Surrogate-model predictions for known or invented materials (not simulated directly):

ML-DFT-r2SCAN gives Ba2InBiN [No. 123] a resistivity times mean free path of 39.4 ×10⁻¹⁶ Ω m².

ML-r2SCAN shifted to the HSE06 gap predicts that Cs2Bi(IO3)5 [Aem2] has an onset of direct absorption at 1 per μm of 4.45 eV.

ML-DFT-r2SCAN predicts that Ta4AlGaAg5Ru5 [Pm] has a formation energy with spin-orbit coupling of -0.22 eV/atom.

ML-DFT-r2SCAN gives AlRhF6 [R-3] (at 300 K) a median lifetime (heat carriers) of 12.2 ps.

ML-DFT-r2SCAN predicts that Ca3Pd2Zn2Sb4 [No. 164] has a states at the Fermi level of 0.270 per eV per atom.

ML-r2SCAN+rVV10 gives La2Sc2CSb2 [No. 139] a mean interband ε2 from 800 to 2500 nm of 15.4.

ML-DFT-HSE06 gives In4Si3S2 [No. 143] an estimated band gap with spin-orbit coupling of 0.52 eV.

ML-DFT-r2SCAN predicts that SrMn2Ga9 [P6/mmm] has an interband ε2 (1 eV) of 33.8.

ML-DFT-r2SCAN gives Bi3S4 [I-43d] an interband ε2 (5 eV) of 7.17.

ML-DFT-r2SCAN predicts that CdRuO3 [No. 194] has an interband ε2 (5 eV) of 4.62.

ML-r2SCAN+U gives Ce4Co3SO12 [P-1] a gap slope with pressure of -4 meV/GPa.

ML-DFT-r2SCAN predicts that Sm3TaO7 [No. 12] has an electron polaron mass of 4.03 m_e.

ML-r2SCAN shifted to the HSE06 gap predicts that Ba3Zn7Sn2As4O22 [P-3m1] has an efficiency of an ideal solar cell 0.5 μm thick by direct absorption of 0.6 %.

ML-r2SCAN+rVV10 gives TaNI2 [No. 12] a mean sound speed of 1.82 km/s.

ML-DFT-r2SCAN predicts that VCrCo4Ir3Pt5 [No. 123] has a largest spin moment within a sphere of 2.40 μB.

ML-r2SCAN+rVV10 and r2SCAN gives K2TaAg3HgSe6 [No. 3] a strongest infrared line's intensity of 218 km/mol.

ML-r2SCAN+rVV10 gives FrLiCdS2 [No. 119] an estimated least direct gap of 2.51 eV.

ML-vdW-DF-cx gives SrMg3Au2 [No. 191] a states at Fermi level of 0.458 per eV per atom.

ML-r2SCAN+rVV10 predicts that Mg2CuAgSb2 [No. 70] has a cohesive energy of 2.95 eV/atom.

ML-DFT-r2SCAN predicts that MoCo15Ge4 [No. 123] has a lead of parallel spins over the best other order of 8 meV per magnetic atom.

ML-DFT-r2SCAN gives Sr3Ca3InGaAg6P8 [No. 14] a zero point energy of 29.2 meV/atom.

ML-DFT-r2SCAN predicts that YPt6Sb [No. 119] has a bulk over shear modulus of 3.53.

ML-DFT-r2SCAN gives SrMg2As2 [No. 137] (at a temperature of 300 K) a frequency below which heat is carried (50%) of 61.9 cm-1.

ML-r2SCAN+rVV10 predicts that K4BaSr3P4S16 [Pnma] (at 300 K) has a median free path (heat carriers) of 9.8 nm.